Output of a DFT surrogate for known or invented materials (not calculations)

According to ML-r2SCAN, Y₂ZnS₄ in Pnma (at a temperature of 300 K) has a % of heat-carrying phonon scattering from 4ph processes of 7.

According to ML-r2SCAN+rVV10, C26H28N6O4S2 in P-1 (at 300 K) has a % of heat-carrying phonon scattering from 4ph processes of 22.

At the ML-r2SCAN level, ThSiC₂ in P2₁/c (at a temperature of 300 K) shows a % of heat-carrying phonon scattering from 4ph processes of 6.

According to ML-r2SCAN+rVV10, Zn₂In₂Te₃S₂ in P-3m1 (at a temperature of 300 K) has a % of heat-carrying phonon scattering from 4ph processes of 16.

At the ML-r2SCAN level, PbPoO₃ in R3c (at a temperature of 300 K) shows a % of heat-carrying phonon scattering from 4ph processes of 16.

At the ML-r2SCAN level, CuSiO₃ (copper metasilicate) in P-31m (at a temperature of 300 K) shows a % of heat-carrying phonon scattering from 4ph processes of 14.

According to ML-r2SCAN, Ru2(S2O5)(SO3)2 in P42/nmc (at 300 K) has a % of heat-carrying phonon scattering from 4ph processes of 14.

According to ML-r2SCAN+U, ZnMnIrO₆ in P-31c (at a temperature of 300 K) has a % of heat-carrying phonon scattering from 4ph processes of 6.

According to ML-r2SCAN, Fr2WTe4O12 in C2/c (at 300 K) has a % of heat-carrying phonon scattering from 4ph processes of 15.

According to ML-r2SCAN, Mg₂OsH₆ in Fm-3m (at a temperature of 300 K) has a % of heat-carrying phonon scattering from 4ph processes of 16.

According to ML-r2SCAN+rVV10, YPAs₂O₂ in P-1 (at a temperature of 300 K) has a % of heat-carrying phonon scattering from 4ph processes of 7.

At the ML-r2SCAN level, ordered Sr₂ZnW₀.₅Mo₀.₅O₆ in P4/m (at a temperature of 300 K) shows a % of heat-carrying phonon scattering from 4ph processes of 16.